Estimates, from a fitted model

For Li2NiBH7: ML-estimated highest zone-center phonon frequency ≈ 2607 cm-1
For NaTiSN: ML-estimated highest zone-center phonon frequency ≈ 751 cm-1
For YNi6: ML-estimated highest zone-center phonon frequency ≈ 324 cm-1
For KTmP4O12 (C2/c): ML-estimated highest zone-center phonon frequency ≈ 1060 cm-1
For K0.37Rb0.63AlN4H8: ML-estimated highest zone-center phonon frequency ≈ 3329 cm-1